Rough figures, taken from calculations and perturbed at random.

Going by approximate DFT-r2SCAN, the migration energy for two-dimensional diffusion in the (0 0 1) plane for P interstitial migration in gallium nitride (GaN) (q = -1) (remark: In r2SCAN a form with the displaced host atom further from the guest, or the host further rearranged, lies up to 0.5 eV below the lowest compact form) should be about 1.74 eV.
Density functional theory with approximate DFT-r2SCAN puts the migration energy along [0 1 0] for Ar migration by the interstitial mechanism in YF3 (Pnma, orthorhombic, charge 0) (remark: In r2SCAN another form that isn't compact lies up to 0.2 eV below the one that the barrier counts from) at about 0.1 eV.
With approximate DFT-HSE06, the ΔE_m for 3D migration for Au interstitial migration in alumina (Al2O3) (R-3c, corundum, q = -1) (remark: In r2SCAN a form with the displaced host atom further from the guest, or the host further rearranged, lies up to 0.1 eV below the lowest compact form) is 0.98 eV.
The approximate DFT-HSE06 data give the ΔE_m for 3D migration for Pt interstitial migration in indium phosphide (InP) (q = 0) as about 0.52 eV.
